Surrogate-model predictions

[ML-predicted HSE] β-gallium sesquioxide, S atom occupying an O lattice site adjacent to an As atom occupying an O lattice site (remark: shallow levels aren't counted): transition level above valence band (+3/+1) = 1.64 eV
[estimated HSE] monoclinic hafnium(IV) oxide in P2_1/c, Mn at an interstitial site adjacent to H at an interstitial site (remark: shallow levels aren't counted): transition level above valence band (+4/+3) = 1.81 eV
[surrogate HSE] alpha-quartz silicon(IV) oxide, Na atom occupying a Si lattice site adjacent to a F atom occupying an O lattice site: binding energy (positive if they attract) (F_O(+1) + Na_Si(-1) → F_O–Na_Si(0)) = 3.58 eV
[ML-HSE] monoclinic indium gallium zinc oxide (InGaZnO4) in P2/m, La atom occupying an In lattice site adjacent to a Ga antisite on the O site, atomically ordered alloy (remark: shallow levels aren't counted): transition level above valence band (0/-1) = 2.67 eV
[ML-HSE] θ-aluminum(III) oxide, missing O atom adjacent to a Sb atom occupying an Al lattice site: binding energy (positive if they attract) (Sb_Al(+2) + v_O(+2) → Sb_Al–v_O(+4)) = -2 eV
[surrogate HSE] Cu2O in Pn-3m, Li on Cu's site next to a vacancy of O: binding energy (positive if they attract) (Li_Cu(0) + v_O(0) → Li_Cu–v_O(0)) = -0.27 eV
[ML-predicted HSE] diamond cubic elemental silicon in Fd-3m, F at an interstitial site adjacent to substitutional Ag (remark: shallow levels aren't counted): transition level above valence band (+1/0) = 0.44 eV
[surrogate HSE] zinc-blende GaAs in F-43m, C on As's site next to Ge on Ga's site: binding energy (positive if they attract) (Fermi level at mid-gap) = 0.34 eV
[ML-predicted HSE] rutile (titanium(IV) oxide), Mo atom occupying a Ti lattice site adjacent to a F atom occupying an O lattice site (remark: shallow levels aren't counted): transition level above valence band (+1/0) = 3.1 eV
[ML-predicted HSE] bixbyite scandium sesquioxide, interstitial Sn diffusion, neutral charge state: migration barrier = 1.3 eV
[ML-r²SCAN] rutile germanium(IV) oxide, diffusion of the Be_Ge-v_Ge complex, 6- charge state: migration barrier = 2.27 eV
[surrogate HSE] 4H-SiC in P63mc, Cu on Si's site next to P on Si's site: binding energy (positive if they attract) (between neutral defects) = 3.17 eV